Estimated by a model fitted to DFT

Q: What does surrogate r²SCAN+rVV10 give for Ba3SnO (100) on top of Li (100)?
A: The interface separation energy is 1.1 J/m2.

Task: estimate the surrogate r²SCAN+rVV10 result for Cr3Si (100) on top of NbB2 (10-11).
Answer: interface separation energy 4.4 J/m2

Task: estimate the surrogate r²SCAN+rVV10 result for Cs2SnCl6 (110) on top of La2Hf2O7 (110).
Answer: interface separation energy 0.5 J/m2

Task: estimate the surrogate r²SCAN+rVV10 result for Ga2Te5 (100) on top of RbLuSe2 (0001).
Answer: interface separation energy 0.3 J/m2

Q: What does surrogate r²SCAN+rVV10 give for HfH2 (112) on top of HfC (100)?
A: The interface separation energy is 3 J/m2.

Task: estimate the surrogate r²SCAN+rVV10 result for Nb (110) on top of Si (111) (remark: this method failed a lab check: work of separation).
Answer: interface separation energy 3.7 J/m2

Task: estimate the surrogate r²SCAN+rVV10 result for Ca(001) on Hf-ended SrHfO3(101) (orthorhombic perovskite structure) (remark: this method failed a lab check: a work of adhesion's change between two substrates).
Answer: work of interfacial separation per unit area 1.2 J/m2

Task: estimate the surrogate r²SCAN+rVV10 result for P4/nmm ZrSiS(001) on Fm-3m LaMg3(100).
Answer: interface separation energy 1.3 J/m2

Task: estimate the surrogate r²SCAN+rVV10 result for MgB2 (10-11) on top of TiSi2 (021) [Cmcm].
Answer: interface separation energy 2.3 J/m2

Q: What does surrogate r²SCAN+rVV10 give for LiRhO2 (10-14) on top of AgInS2 (101)?
A: The interface separation energy is 1.1 J/m2.

Task: estimate the surrogate r²SCAN+rVV10 result for Mo3Te4 (01-12) on top of Pt2Ge (10-11).
Answer: interface separation energy 1.2 J/m2

Task: estimate the surrogate r²SCAN+rVV10 result for P63/mmc Dy(10-11) on Fd-3m PrMg2(111).
Answer: interface separation energy 2.1 J/m2

Q: What does surrogate r²SCAN+rVV10 give for VRh3 (111) on top of Zn (0001)?
A: The interface separation energy is 3.6 J/m2.

Q: What does surrogate r²SCAN+rVV10 give for F-43m LiAlGe(110) on Pnma LaScO3(001)?
A: The interface separation energy is 1.9 J/m2.

Q: What does surrogate r²SCAN+rVV10 give for CaTi2O4 (001) on top of Zr (10-11)?
A: The interface separation energy is 2.8 J/m2.

Task: estimate the surrogate r²SCAN+rVV10 result for Ti6O (0001) on top of Cu3Ge (100).
Answer: interface separation energy 3.8 J/m2

Task: estimate the surrogate r²SCAN+rVV10 result for Mo3B2 (100) on top of AuSn (10-11).
Answer: interface separation energy 3.4 J/m2

Q: What does surrogate r²SCAN+rVV10 give for I4/mcm Hf2Ge(112) on Pnma YFeO3(110) (remark: this method failed a lab check: work of separation)?
A: The interface separation energy is 3.2 J/m2.

Task: estimate the surrogate r²SCAN+rVV10 result for I4/mcm Fe2B(211) on I41/amd YSi2(103).
Answer: interface separation energy 2.9 J/m2

Task: estimate the surrogate r²SCAN+rVV10 result for AlB2-type YSi2 (11-20) on top of Zr5Te6 (10-10).
Answer: interface separation energy 1.2 J/m2

Q: What does surrogate r²SCAN+rVV10 give for I4/mmm TiH2(112) on I41/amd Sn(110)?
A: The interface separation energy is 1.6 J/m2.

Q: What does surrogate r²SCAN+rVV10 give for ScNi2 (111) on top of bcc W (110)?
A: The interface separation energy is 5 J/m2.

Task: estimate the surrogate r²SCAN+rVV10 result for NbB (111) on top of RbH (110) (remark: this method failed a lab check: work of separation).
Answer: interface separation energy 1.1 J/m2

Q: What does surrogate r²SCAN+rVV10 give for bcc W (100) on top of BaAu2O4 (101) (remark: this method failed a lab check: work of separation)?
A: The interface separation energy is 3 J/m2.